Surrogate-model predictions for known or invented materials (not first-principles results).

Task: estimate the ML-r2SCAN+rVV10 with HSE06 band edges result for the Fe(110) [Im-3m]/CaO(100) [Fm-3m] contact (remark: this method failed a lab check).
Answer: electron barrier 2.09 eV

Q: What does ML-r2SCAN+rVV10 with HSE06 band edges give for Fm-3m ZrC(100) on I-42m Cu2HgSiTe4(001) (remark: this method failed a lab check)?
A: The electron barrier is 0.36 eV.

Q: What does ML-r2SCAN+rVV10 with HSE06 band edges give for the Nb3Sn(111) [Pm-3n]/AlTaO4(010) [Pbcn] contact (remark: this method failed a lab check)?
A: The electron barrier is 0.64 eV.

Q: What does ML-r2SCAN+rVV10 with HSE06 band edges give for the NbN(100) [Fm-3m]/BaCu2S2(001) [Pnma] contact (remark: this method failed a lab check)?
A: The electron barrier is 0.98 eV.

Task: estimate the ML-r2SCAN+rVV10 with HSE06 band edges result for Im-3m Cs(110) on Imm2 SrSi6N8(100) (remark: this method failed a lab check).
Answer: electron barrier 1.47 eV

Task: estimate the ML-r2SCAN+rVV10 with HSE06 band edges result for the NdCd(110) [Pm-3m]/BaSnO3(110) [Pm-3m] contact (remark: this method failed a lab check; 4f levels left out).
Answer: electron barrier -0.73 eV

Q: What does ML-r2SCAN+rVV10 with HSE06 band edges give for the YZn(110) [Pm-3m]/Cu2ZnGeSe4(001) [I-42m] contact (remark: this method failed a lab check)?
A: The electron barrier is 0.33 eV.

Task: estimate the ML-r2SCAN+rVV10 with HSE06 band edges result for the Co(0001) [P63/mmc]/K2O(111) [Fm-3m] contact (remark: this method failed a lab check).
Answer: electron barrier 2.52 eV

Q: What does ML-r2SCAN+rVV10 with HSE06 band edges give for the Pt2Si(100) [I4/mmm]/GeTe(11-20) [R3m] contact (remark: this method failed a lab check)?
A: The electron barrier is 0.66 eV.

Q: What does ML-r2SCAN+rVV10 with HSE06 band edges give for Fm-3m Cu(111) on Pca21 ZrO2(100) (remark: this method failed a lab check)?
A: The electron barrier is 1.30 eV.

Task: estimate the ML-r2SCAN+rVV10 with HSE06 band edges result for the LiPd(10-10) [P-6m2]/Ca2GeO4(100) [Pnma] contact (remark: this method failed a lab check).
Answer: electron barrier 1.20 eV

Task: estimate the ML-r2SCAN+rVV10 with HSE06 band edges result for the PdHg(111) [P4/mmm]/AgYTe2(001) [P-421m] contact (remark: this method failed a lab check).
Answer: electron barrier 0.62 eV

Q: What does ML-r2SCAN+rVV10 with HSE06 band edges give for the ScSe(100) [Fm-3m]/InGaZnO4(11-20) [R3m] contact (remark: this method failed a lab check)?
A: The electron barrier is -0.24 eV.

Task: estimate the ML-r2SCAN+rVV10 with HSE06 band edges result for the Pr(0001) [P63/mmc]/Ca5P3O12F(0001) [P63/m] contact (remark: this method failed a lab check; 4f levels left out).
Answer: electron barrier 2.15 eV

Q: What does ML-r2SCAN+rVV10 with HSE06 band edges give for the Tc(0001) [P63/mmc]/Ag2BaGeS4(100) [I-42m] contact (remark: this method failed a lab check)?
A: The electron barrier is 1.10 eV.

Q: What does ML-r2SCAN+rVV10 with HSE06 band edges give for the HfRu(100) [Pm-3m]/Bi2O2Te(101) [I4/mmm] contact (remark: this method failed a lab check)?
A: The electron barrier is -0.63 eV.

Task: estimate the ML-r2SCAN+rVV10 with HSE06 band edges result for Fm-3m Al(111) on Fm-3m KF(100) (remark: this method failed a lab check).
Answer: electron barrier 2.16 eV

Q: What does ML-r2SCAN+rVV10 with HSE06 band edges give for the Mo2N(001) [I41/amd]/InGaP2(100) [P-4m2] [zincblende (110)] contact (remark: this method failed a lab check)?
A: The electron barrier is 0.96 eV.

Q: What does ML-r2SCAN+rVV10 with HSE06 band edges give for the Sr(10-11) [P63/mmc]/GeO2(110) [P42/mnm] contact, coincidence cell 4 (remark: this method failed a lab check)?
A: The electron barrier is -0.02 eV.

Q: What does ML-r2SCAN+rVV10 with HSE06 band edges give for the Cr2AlC(0001) [P63/mmc]/MoS2(0001) [P63/mmc] contact (remark: this method failed a lab check)?
A: The electron barrier is 0.64 eV.

Q: What does ML-r2SCAN+rVV10 with HSE06 band edges give for the TaO2(110) [P42/mnm]/BN(0001) [P63/mmc] contact (remark: this method failed a lab check)?
A: The electron barrier is 2.89 eV.

Task: estimate the ML-r2SCAN+rVV10 with HSE06 band edges result for the Pd2B(110) [Pnnm]/AlAs(110) [F-43m] contact (remark: this method failed a lab check).
Answer: electron barrier 1.06 eV

Q: What does ML-r2SCAN+rVV10 with HSE06 band edges give for the Ru(10-10) [P63/mmc]/GeTe(11-20) [R3m] contact (remark: this method failed a lab check)?
A: The electron barrier is 0.56 eV.

Q: What does ML-r2SCAN+rVV10 with HSE06 band edges give for the ThNi2(10-10) [P6/mmm]/BeSiN2(100) [Pna21] contact (remark: this method failed a lab check)?
A: The electron barrier is 3.64 eV.

Q: What does ML-r2SCAN+rVV10 with HSE06 band edges give for the NdCd(100) [Pm-3m]/BaTiF6(11-20) [R-3m] contact (remark: this method failed a lab check; 4f levels left out)?
A: The electron barrier is 0.43 eV.

Task: estimate the ML-r2SCAN+rVV10 with HSE06 band edges result for the ScSb(100) [Fm-3m]/CuInS2(101) [I-42d] contact (remark: this method failed a lab check).
Answer: electron barrier 0.23 eV

Q: What does ML-r2SCAN+rVV10 with HSE06 band edges give for the In(101) [I4/mmm]/Cs2Se3(010) [Cmc21] contact (remark: this method failed a lab check)?
A: The electron barrier is 0.37 eV.

Task: estimate the ML-r2SCAN+rVV10 with HSE06 band edges result for the C(0001) [P63/mmc]/SrSe(100) [Fm-3m] contact (remark: this method failed a lab check).
Answer: electron barrier 2.47 eV

Task: estimate the ML-r2SCAN+rVV10 with HSE06 band edges result for the NdHg(110) [Pm-3m]/K2HgO2(001) [I4/mmm] contact (remark: this method failed a lab check; 4f levels left out).
Answer: electron barrier 0.65 eV

Q: What does ML-r2SCAN+rVV10 with HSE06 band edges give for the MoO2(101) [P42/mnm]/ZnS(110) [F-43m] contact (remark: this method failed a lab check)?
A: The electron barrier is 1.31 eV.

Task: estimate the ML-r2SCAN+rVV10 with HSE06 band edges result for P63/mmc C(0001) on P63/mmc BaNiO3(10-10) (remark: this method failed a lab check).
Answer: electron barrier 1.86 eV

Task: estimate the ML-r2SCAN+rVV10 with HSE06 band edges result for the ScAs(100) [Fm-3m]/Pb3O4(110) [Pbam] contact (remark: this method failed a lab check).
Answer: electron barrier 0.17 eV